Q: What does ML-DFT-HSE06 give for monoclinic K2Ge3H4I2N3O (space group Cm, monoclinic)?
A: The predicted E_g is 2.67 eV.

Q: What does ML-DFT-HSE06 give for triclinic S15H9F5N2O2 (space group P-1, triclinic)?
A: The predicted E_g is 3.72 eV.

Q: What does ML-DFT-HSE06 give for tetragonal Ba2TeS4 (space group I4/mmm, tetragonal)?
A: The predicted E_g is 0.44 eV.

Task: estimate the ML-DFT-HSE06 result for monoclinic barium gallium selenide Ba3Ga2Se6 (space group Cm, monoclinic).
Answer: predicted E_g 2.82 eV

Q: What does ML-DFT-HSE06 give for rhombohedral ordered Se2Ta1.875Nb0.125O11 (space group R3m, rhombohedral)?
A: The predicted E_g is 4.31 eV.

Q: What does ML-DFT-HSE06 give for NiAg4Ge2 (space group R-3m)?
A: The predicted E_g is 0.00 eV.

Q: What does ML-HSE06 with spin-orbit coupling give for cubic Al3CsFr2Sb2As2 (space group Fm-3m, cubic)?
A: The predicted E_g is 0.93 eV.

Task: estimate the ML-G0W0 with spin-orbit coupling result for CdZnTeS (space group R3m).
Answer: predicted E_g 1.50 eV

Q: What does ML-DFT-HSE06 give for rhombohedral sodium gadolinium fluoride NaGd2F7 (space group R-3m, rhombohedral)?
A: The predicted E_g is 8.94 eV.

Q: What does ML-GW (G0W0 from r2SCAN) give for monoclinic sodium phosphide NaP2 (space group C2/m, monoclinic)?
A: The predicted E_g is 1.85 eV.

Task: estimate the ML-DFT-HSE06 result for tetragonal nickel gallium chromium oxide NiGaCrO4 (space group P4_122, tetragonal).
Answer: predicted E_g 4.40 eV

Q: What does ML-DFT-HSE06 give for CsSb2Te2Cl3O3 (space group I4/mmm)?
A: The predicted E_g is 0.92 eV.

Q: What does ML-DFT-HSE06 give for tetragonal AlGeO3F (space group P4_2/m, tetragonal)?
A: The predicted E_g is 5.43 eV.

Q: What does ML-DFT-HSE06 give for monoclinic ordered SnTe0.5Se0.5 (space group P2_1, monoclinic)?
A: The predicted E_g is 0.82 eV.

Q: What does ML-HSE06 with spin-orbit coupling give for tetragonal In2HgSiAs4 (space group I-4, tetragonal)?
A: The predicted E_g is 0.35 eV.

Q: What does ML-DFT-HSE06 give for trigonal K3As2Br6F3 (space group P-3m1, trigonal)?
A: The predicted E_g is 2.90 eV.